ML estimates for known or invented materials (not first-principles results)

K0.4Hf0.33B0.24Li0.03O1.235 glass; ML-r²SCAN with HSE06's shift (remark: a learned potential made the glass; this method failed a lab check); predicted Tauc band gap: 5.49 eV
Ge22Sb9Se69 glass; ML-r²SCAN with HSE06's shift (remark: a learned potential made the glass; this method failed a lab check); predicted Tauc band gap: 1.69 eV
Al0.45Hf0.39Mg0.16O1.615 glass; ML-r²SCAN with HSE06's shift (remark: a learned potential made the glass; this method failed a lab check); predicted Tauc band gap: 5.76 eV
In31S27Si5Te37 glass; ML-r²SCAN with HSE06's shift (remark: a learned potential made the glass; this method failed a lab check); predicted Tauc band gap: 1.01 eV
Zr0.6Si0.4O2 glass; ML-r²SCAN with HSE06's shift (remark: a learned potential made the glass; this method failed a lab check); predicted Tauc band gap: 5.42 eV
P5Se86Te9 glass; ML-r²SCAN with HSE06's shift (remark: a learned potential made the glass; this method failed a lab check); predicted Tauc band gap: 1.25 eV
Hf0.56Ba0.44OxNy glass (N/(N+O) = 0.5); ML-r²SCAN with HSE06's shift (remark: a learned potential made the glass; this method failed a lab check); predicted Tauc band gap: 3.00 eV
Al0.8Si0.15Hf0.05OxNy glass (N/(N+O) = 0.62); ML-r²SCAN with HSE06's shift (remark: a learned potential made the glass; this method failed a lab check); predicted Tauc band gap: 4.24 eV
Ge20Sb46Te34 glass; ML-r²SCAN with HSE06's shift (remark: a learned potential made the glass; this method failed a lab check); predicted Tauc band gap: 0.29 eV
As33Ge33Sb11Ta23 glass; ML-r²SCAN with HSE06's shift (remark: a learned potential made the glass; this method failed a lab check); predicted Tauc band gap: 1.26 eV
Si0.95Mg0.05OxNy glass (N/(N+O) = 0.5); ML-r²SCAN with HSE06's shift (remark: a learned potential made the glass; this method failed a lab check); predicted Tauc band gap: 5.13 eV
amorphous Si76Sr15B9 oxide; ML-r²SCAN with HSE06's shift (remark: a learned potential made the glass; this method failed a lab check); predicted Tauc band gap: 6.83 eV